Estimates, from a fitted model

# ML-estimated bulk modulus [GPa]; ML-estimated enthalpy of formation from the elements [eV per atom]
V4W2FeB 261 -0.29
NaSe2S 18.0 -0.54
ZrH4C6S7 12.2 -0.12
LiNb0.04Ta0.96O3 137 -2.94
Cs2SI6 12.3 -0.74
CeCu2Si1.4Ge0.6 108 -0.59
Hf2Sb 114 -0.65
PrReAsSe [#129] 95 -1.05